ML estimates for known or invented materials (not calculations).

crystalline Mo₃SnN₄ on top of amorphous ZrO₂ by ML-r²SCAN (remark: a learned potential made the glass; this method failed a lab check) -> Φ_m,eff 4.03 eV
Li2NiP2O7 (space group P21) by ML-r²SCAN+U -> shear elastic modulus 42.5 GPa
BaMgZnSi₂ (001) (space group I4̄m2) by ML-r²SCAN -> work function 2.32 eV
Co₃C (202̄1) (space group P6₃/mmc) by ML-r²SCAN -> work function 4.77 eV
C₁₈H₁₄BrN (space group P3m1) by ML-r²SCAN (remark: without LO-TO splitting) -> maximum zone-center phonon frequency (no LO-TO splitting) 3219 1/cm
BiAuS₂ (space group Cm) by ML-r²SCAN+rVV10 -> m_e* 0.30 m_0
Ga₂FeAl₈ (space group P4/mmm) by ML-r²SCAN -> bulk modulus K 91 GPa
largely disordered RuSr on top of amorphous SiO₂ by ML-r²SCAN (remark: a learned potential made the glass) -> rigid work of separation 2.95 J/m2